Surrogate-model predictions

Calculations on P-6m2 WN (10-10) on a P4/mmm SrNb4O6 (001) substrate with surrogate r²SCAN+rVV10 yield a work of separation of 2.31 J/m².
With surrogate r²SCAN+rVV10, we obtain for Fm-3m Pt(111) on Fm-3m SrSe(100) (remark: this method failed a lab check: work of separation) a work of separation of 1.31 J/m².
Calculations on the VB (111)–Hf (0001) interface with surrogate r²SCAN+rVV10 (remark: this method has passed no lab check, and failed one on pairs that react) yield a work of separation of 4.64 J/m².
Calculations on Fd-3m CoCr2O4 (100) on a P-421m BaTe3 (001) substrate with surrogate r²SCAN+rVV10 yield a work of separation of 1.34 J/m².
With surrogate r²SCAN+rVV10, we obtain for P21/m MoTe2 (001) on a P6/mmm YB2 (11-20) substrate a work of separation of 1.05 J/m².
Calculations on Cmcm ZrSi (001) on a Cmcm Hf3AlN (001) substrate with surrogate r²SCAN+rVV10 yield a work of separation of 2.86 J/m².
Calculations on Cmcm ZrGe2 (010) on a Cmme Pb2OClF (010) substrate with surrogate r²SCAN+rVV10 (remark: this method failed a lab check: work of separation) yield a work of separation of 0.89 J/m².
Calculations on P4/mmm FeNi(001) on C2/m Nb2Se(001) with surrogate r²SCAN+rVV10 yield a work of separation of 2.25 J/m².
With surrogate r²SCAN+rVV10, we obtain for Cmcm YGe (010) on a P63/mmc Ti2GaN (10-10) substrate a work of separation of 1.52 J/m².
With surrogate r²SCAN+rVV10, we obtain for I4/mcm CuAl2 (101) on a P6/mmm VB2 (10-12) substrate a work of separation of 3.3 J/m².
Calculations on Cmcm VB (010) on a P6/mmm CoSn (20-21) substrate with surrogate r²SCAN+rVV10 yield a work of separation of 3.64 J/m².
With surrogate r²SCAN+rVV10, we obtain for P63/mmc CrSb (10-10) on an I-42d MgGeAs2 (100) substrate (remark: this method failed a lab check: work of separation) a work of separation of 1.01 J/m².